Estimated by a model fitted to DFT

With surrogate r2SCAN+rVV10, we obtain for Tl (0001) on a fluorite-type SrF2 (111) substrate (remark: this method failed a lab check: a work of adhesion's change between two substrates) an interfacial work of separation of 0.3 J/m2. Calculations on Mo (100) on top of Pd3Sn (110) with surrogate r2SCAN+rVV10 yield an interfacial work of separation of 4.2 J/m2. Calculations on F-43m AlAs(110) on Pnma SrY2O4(001) with surrogate r2SCAN+rVV10 yield an interfacial work of separation of 1.1 J/m2. Calculations on Pm-3m TiIr3(110) on P6/mmm LaCu2(10-10) with surrogate r2SCAN+rVV10 yield an interfacial work of separation of 4.3 J/m2. With surrogate r2SCAN+rVV10, we obtain for SnF3 (100) on top of FeAs2 (101) an interfacial work of separation of 0.5 J/m2. Calculations on P6222 NbGe2(10-10) on Pnma HfSi(001) with surrogate r2SCAN+rVV10 yield an interfacial work of separation of 2.9 J/m2. Calculations on Ba3SnO (111) on top of Pt (111) with surrogate r2SCAN+rVV10 yield an interfacial work of separation of 3.2 J/m2. Calculations on P6/mmm YCu5(11-21) on Pm-3m ErMg(111) with surrogate r2SCAN+rVV10 yield an interfacial work of separation of 2.7 J/m2. With surrogate r2SCAN+rVV10, we obtain for P4/mmm FePt(101) on Pm-3m CoGa(111) an interfacial work of separation of 3.7 J/m2. Calculations on P63/mmc Tc(10-10) on Pm-3m AuZn(110) with surrogate r2SCAN+rVV10 yield an interfacial work of separation of 3.3 J/m2. With surrogate r2SCAN+rVV10, we obtain for R-3m PtCoO2(01-12) on P6/mmm TaB2(10-11) an interfacial work of separation of 2.3 J/m2. With surrogate r2SCAN+rVV10, we obtain for monoclinic MoO2 (10-1) on top of CoPt (100) an interfacial work of separation of 2.1 J/m2. Calculations on Im-3m K(100) on P2/c GdTaO4(001) with surrogate r2SCAN+rVV10 (remark: this method failed a lab check: work of separation) yield an interfacial work of separation of 0.8 J/m2. With surrogate r2SCAN+rVV10, we obtain for CoPt (001) on top of In (110) an interfacial work of separation of 2.9 J/m2. Calculations on RbTbSe2 (10-14) on top of NaNO3 (10-11) with surrogate r2SCAN+rVV10 yield an interfacial work of separation of 0.4 J/m2. With surrogate r2SCAN+rVV10, we obtain for P63/mmc C(0001) on P-3m1 HfSe2(0001) (remark: this method failed a lab check: work of separation) an interfacial work of separation of 0.3 J/m2. Calculations on F-43m InP(111)B on P63/mmc BaAgSb(0001) with surrogate r2SCAN+rVV10 yield an interfacial work of separation of 1.1 J/m2. Calculations on Li (100) on top of YB4 (001) with surrogate r2SCAN+rVV10 yield an interfacial work of separation of 3.2 J/m2. Calculations on ScGe (001) on top of NiSi (111) with surrogate r2SCAN+rVV10 yield an interfacial work of separation of 2.6 J/m2. With surrogate r2SCAN+rVV10, we obtain for BaO2H2 (001) on top of RbTmS2 (0001) an interfacial work of separation of 0.7 J/m2. Calculations on AcH2 (110) on top of AuSn4 (001) with surrogate r2SCAN+rVV10 yield an interfacial work of separation of 1.3 J/m2. With surrogate r2SCAN+rVV10, we obtain for Hf5Al3N (10-10) on top of FeCo (110) an interfacial work of separation of 4.3 J/m2. Calculations on Ti (0001) on a SrO-terminated cubic perovskite-type SrTiO3 (001) substrate with surrogate r2SCAN+rVV10 (remark: this method failed a lab check: a work of adhesion's change between two substrates) yield an interfacial work of separation of 1.6 J/m2. Calculations on Ru (0001) on top of CaSb2O6 (10-11) with surrogate r2SCAN+rVV10 (remark: this method failed a lab check: work of separation) yield an interfacial work of separation of 1.7 J/m2. Calculations on PrCd (111) on top of Ti2AlN (0001) with surrogate r2SCAN+rVV10 yield an interfacial work of separation of 2.7 J/m2. With surrogate r2SCAN+rVV10, we obtain for MoP (10-11) on top of MoSe2 (0001) (remark: this method failed a lab check: work of separation) an interfacial work of separation of 0.9 J/m2. Calculations on CuAl2 (211) on top of Ca2PI (10-14) with surrogate r2SCAN+rVV10 (remark: this method failed a lab check: work of separation) yield an interfacial work of separation of 1 J/m2. With surrogate r2SCAN+rVV10, we obtain for Ga4GeO8 (20-1) on top of Sm2O2Te (103) an interfacial work of separation of 0.9 J/m2. Calculations on Pbcn W2C(101) on Pm-3n Nb3Pt(111) with surrogate r2SCAN+rVV10 yield an interfacial work of separation of 5.5 J/m2. Calculations on Ir2Si (010) on top of AgAuF4 (110) with surrogate r2SCAN+rVV10 (remark: this method failed a lab check: work of separation) yield an interfacial work of separation of 1.6 J/m2. Calculations on P63/mcm Ta5N6(10-10) on I41/a CaWO4(001) with surrogate r2SCAN+rVV10 (remark: this method failed a lab check: work of separation) yield an interfacial work of separation of 2.1 J/m2. Calculations on ZrSi2 (001) on top of SnS2 (0001) with surrogate r2SCAN+rVV10 (remark: this method failed a lab check: work of separation) yield an interfacial work of separation of 1.6 J/m2.